Approximate values from a learned model for real and hypothetical materials (not first-principles results):

## Bi in Ru at 650 K
ML-r2SCAN meta-GGA results
Gibbs energy of GB segregation: -1.04 eV

## C-doped Ni at 600 K
ML-r2SCAN meta-GGA results
Gibbs energy of GB segregation: -0.81 eV

## O in Ir at 700 K
ML-r2SCAN meta-GGA results
Gibbs energy of GB segregation: -1.37 eV

## Re-doped Ti at 400 K
ML-r2SCAN meta-GGA results
Gibbs energy of GB segregation: -0.43 eV

## Br in hcp Co at 450 K
ML-r2SCAN meta-GGA results
Gibbs energy of GB segregation: -1.14 eV

## Be-doped Pt at 500 K
ML-r2SCAN meta-GGA results
Gibbs energy of GB segregation: -0.41 eV

## Mo in Ir at 750 K
ML-r2SCAN meta-GGA results
Gibbs energy of GB segregation: -0.15 eV

## Rh-doped Cu at 900 K
ML-r2SCAN meta-GGA results
Gibbs energy of GB segregation: -0.13 eV

## Ba in hcp Co at 750 K
ML-r2SCAN meta-GGA results
Gibbs energy of GB segregation: -2.04 eV

## Br in Al at 750 K
ML-r2SCAN meta-GGA results
Gibbs energy of GB segregation: -1.61 eV

## Hg-doped Ni at 900 K
ML-r2SCAN meta-GGA results
Gibbs energy of GB segregation: -0.78 eV

## Re-doped Ti at 650 K
ML-r2SCAN meta-GGA results
Gibbs energy of GB segregation: -0.44 eV

## Pt-doped Co at 400 K
ML-r2SCAN meta-GGA results
Gibbs energy of GB segregation: -0.32 eV

## H-doped Ni at 800 K
ML-r2SCAN meta-GGA results
Gibbs energy of GB segregation: -0.27 eV

## Ge in Ni at 900 K
ML-r2SCAN meta-GGA results
Gibbs energy of GB segregation: -0.36 eV

## Zr-doped Au at 550 K
ML-r2SCAN meta-GGA results
Gibbs energy of GB segregation: -0.21 eV

## Nb-doped Al at 450 K
ML-r2SCAN meta-GGA results
Gibbs energy of GB segregation: -0.39 eV

## Ge-doped Cu at 900 K
ML-r2SCAN meta-GGA results
Gibbs energy of GB segregation: -0.37 eV

## H-doped Pd at 400 K
ML-r2SCAN meta-GGA results
Gibbs energy of GB segregation: -0.15 eV

## Pt-doped Al at 750 K
ML-r2SCAN meta-GGA results
Gibbs energy of GB segregation: -0.56 eV

## N-doped Al at 750 K
ML-r2SCAN meta-GGA results
Gibbs energy of GB segregation: -0.33 eV

## Si-doped Co at 550 K
ML-r2SCAN meta-GGA results
Gibbs energy of GB segregation: -0.29 eV

## I-doped Cu at 750 K
ML-r2SCAN meta-GGA results
Gibbs energy of GB segregation: -1.27 eV

## In-doped Ni at 900 K
ML-r2SCAN meta-GGA results
Gibbs energy of GB segregation: -0.72 eV